Estimated by a model fitted to DFT

N on B's site next to a vacancy of B in bulk hexagonal BN was studied in ML-estimated HSE06, where its binding energy of the complex formed via N_B(+1) + v_B(-1) → N_B–v_B(0) equals 2.49 eV.
Within ML-estimated r2SCAN, the interstitial Re atom in the 0 charge state in HfO2 (polar orthorhombic) is found to have a rate-limiting migration barrier of 2.27 eV.
Sn at an Al site paired with a N interstitial in α-Al2O3 was studied in ML-predicted HSE06, where its binding energy (positive if they attract) (Sn_Al(+1) + N_i(0) → Sn_Al–N_i(+1)) equals 0.14 eV.
Within estimated r2SCAN, interstitial B diffusion in C (space group Fd-3m) (diamond-cubic, charge +3) is found to have a migration enthalpy of 1.22 eV.